Machine-learning estimates, not calculations

[estimated r2SCAN+rVV10] orthorhombic nickel germanide (001)/rhombohedral iridium trifluoride (01-12) (remark: this method failed a lab check: work of separation): ideal work of separation = 2.26 J/m²
[estimated r2SCAN+rVV10] rhombohedral Ti8C5(0001)/cubic SrMg(110): ideal work of separation = 2.28 J/m²
[estimated r2SCAN+rVV10] tetragonal iron platinum (001)/silica(110) [I-42d] (remark: this method failed a lab check: work of separation): ideal work of separation = 2.07 J/m²
[estimated r2SCAN+rVV10] interface between bismuth(0001) and TaN-terminated ditantalum nitride (10−11) (remark: this method has passed no lab check, and failed one on pairs that react): ideal work of separation = 1.32 J/m²